TlPO3 (thallium metaphosphate) [P21/m] by ML-r2SCAN meta-GGA => shear modulus 12.0 GPa
Sr3Te5Mo14Au2 [P3m1] by ML-r2SCAN meta-GGA => shear modulus 35.3 GPa
GaFe6NiPd24 [P4/mmm] by ML-r2SCAN meta-GGA => shear modulus 65 GPa
Eu3PbMn3O10 (europium lead manganese oxide) [Cmc21] by ML-r2SCAN meta-GGA => shear modulus 68 GPa